These calculated values have been blurred a little, so none is exact.

Applied to a-Ti$_{0.50}$Ge$_{0.50}$/Ge interface model 1 with B_Ge in plane 2 (site 2, 4 Ge in the first shell), approximate r²SCAN (VASP, relaxed) gives the energy of segregation from the bulk as about 0.4 eV.
Property: energy of segregation from the bulk; system: substitutional Se on Si site 5 (3 Ti and 2 Si neighbours) in plane 1 of the a-Ti$_{0.50}$Si$_{0.50}$/Si contact (wide sample 4); approximate HSE06 with spin–orbit coupling value: -1.92 eV.
For Ga for Si in plane 2 (site 1, with 2 Ge and 2 Si as neighbours) at a contact of amorphous Ti0.50(Si,Ge)0.50 on Si0.5Ge0.5, wide sample 7, the energy of segregation from the bulk at the approximate r²SCAN (VASP, relaxed) level of theory is about -0.45 eV.
With the approximate HSE06 with spin–orbit coupling functional, the energy of segregation from the bulk for substitutional Ga on Si site 1 (1 Ge and 3 Si neighbors) in layer 4 of the a-Ti$_{0.50}$(Si,Ge)0.50/Si$_{0.5}$Ge$_{0.5}$ interface (sample 3) works out to about -0.3 eV.
System: Ga for Si in the film (site 1, with 2 Ti and 4 Si as neighbours) at a contact of amorphous Ti0.50Si0.50 on Si, sample 6; functional: approximate HSE06 (Ansatz, unrelaxed, k points: 2); energy of segregation from the bulk: about -0.9 eV.
For B for Ge in the film (site 5, with 3 Ti, 2 Ge and 1 Si as neighbours) at a contact of amorphous Ti0.33(Si,Ge)0.67 on Si0.5Ge0.5, sample 4, approximate HSE06 with spin–orbit coupling gives the energy of segregation from the bulk as 0.06 eV.
Note that the approximate HSE06 with spin–orbit coupling energy of segregation from the bulk for a-Ni$_{0.50}$Si$_{0.50}$/Si interface model 1 with B_Si in plane 3 (site 2, 4 Si in the first shell) is about -0.40 eV.
For a system consisting of sample 5 of silicon contacted by amorphous Ti$_{0.50}$Si$_{0.50}$ with the Si atom at site 4 of plane 3 (adjacent to 1 Ti and 4 Si) replaced by In, the approximate r²SCAN (VASP, relaxed, spin orbit: False) energy of segregation from the bulk is -1.55 eV.
We consider S substituting for Ge in plane 4 (site 5, 1 Ge and 3 Si neighbors) at the a-Ti$_{0.50}$(Si,Ge)0.50/Si$_{0.5}$Ge$_{0.5}$ interface, wide sample 3, for which the approximate r²SCAN (Ansatz, unrelaxed) energy of segregation from the bulk is about -0.7 eV.
The entry for substitutional As on Si site 1 (2 Ge and 2 Si neighbors) in layer 3 of the a-Ti$_{0.50}$(Si,Ge)0.50/Si$_{0.5}$Ge$_{0.5}$ interface (sample 6) records the approximate HSE06 with spin–orbit coupling energy of segregation from the bulk as -0.78 eV.
Within approximate r²SCAN (VASP, unrelaxed), the energy of segregation from the bulk for As substituting for Si in atomic layer 1 (site 1, coordinated by 3 Ti, 2 Ge and 1 Si) in sample 3 of an amorphous Ti$_{0.62}$(Si,Ge)0.38 contact on Si$_{0.5}$Ge$_{0.5}$ comes to about -1.43 eV.
